Estimates for ideal, clean interfaces

Q: What does ML-r2SCAN+rVV10 give for Cu₃Sn (100)/ZnAl₂O₄ (111) (remark: this method failed a lab check: work of separation)?
A: The work of separation is 2.14 J/m².

Q: What does ML-r2SCAN+rVV10 give for BeO (10-10)/orthorhombic CsPbBr₃ (010)?
A: The work of separation is 0.6 J/m².

Task: estimate the ML-r2SCAN+rVV10 result for PrMg (100)/Ca₂ZnN₂ (001) (remark: this method failed a lab check: work of separation).
Answer: work of separation 1.4 J/m²

Q: What does ML-r2SCAN+rVV10 give for Ni(001) on Si3N4(10−10) (α-silicon nitride structure) (remark: this method failed its lab check)?
A: The work of separation is 2.72 J/m².

Task: estimate the ML-r2SCAN+rVV10 result for Fm-3m ThGe(100) on Fm-3m Ca(100).
Answer: work of separation 1.35 J/m²

Q: What does ML-r2SCAN+rVV10 give for PtGe (001)/TiAl₃ (001)?
A: The work of separation is 2.85 J/m².

Q: What does ML-r2SCAN+rVV10 give for a film of Ag (111) on Sn-terminated orthorhombic perovskite-structured CaSnO₃ (010) (remark: this method failed a lab check: a work of adhesion's change between two substrates)?
A: The work of separation is 1.22 J/m².

Task: estimate the ML-r2SCAN+rVV10 result for Pmn21 TaIrTe4(001) on I41md TaP(101).
Answer: work of separation 0.8 J/m²

Task: estimate the ML-r2SCAN+rVV10 result for Zr₅Te₄ (100)/Ta₂GaC (0001).
Answer: work of separation 2.06 J/m²

Task: estimate the ML-r2SCAN+rVV10 result for Pt3Sn(111) on TiSi2(010) (C49 structure) (remark: this method has passed no lab check, and failed one on pairs that react).
Answer: work of separation 3.43 J/m²

Q: What does ML-r2SCAN+rVV10 give for Ni₃Si (111)/LaPd₃ (100)?
A: The work of separation is 3.46 J/m².

Task: estimate the ML-r2SCAN+rVV10 result for a film of Au (001) on lithiophosphate-structured Li₃PO₄ (010) (remark: this method failed a lab check: a work of adhesion's change between two substrates).
Answer: work of separation 0.59 J/m²

Q: What does ML-r2SCAN+rVV10 give for P4/mcc NbTe4(111) on Fd-3m ZrMo2(111)?
A: The work of separation is 3.14 J/m².

Task: estimate the ML-r2SCAN+rVV10 result for MgBe₂N₂ (0001)/Be₂C (111).
Answer: work of separation 3.67 J/m²

Q: What does ML-r2SCAN+rVV10 give for TbMg (100)/HoTl (110)?
A: The work of separation is 2.27 J/m².

Task: estimate the ML-r2SCAN+rVV10 result for Nb (111)/PtSb (10-11).
Answer: work of separation 4.23 J/m²